Surrogate-model predictions

{"compound": "aluminium nitride", "system": "Y–C defect pair (Y_Al–Cᵢ)", "method": "ML-HSE", "binding energy for (Y_Al–Cᵢ)²⁻ formed from Y_Al⁰ + Cᵢ²⁻ (positive if bound) [eV]": 0.82}